Estimates from a network trained on simulations for real and hypothetical materials (not simulated directly):

ML-DD-RSH-CAM predicts that the O(In) defect in indium gallium oxide (In₂Ga₄O₉) (P6₃/mcm, hexagonal) (remark: further charges may be stable) has a transition level above valence band (0/-1) of 3.23 eV.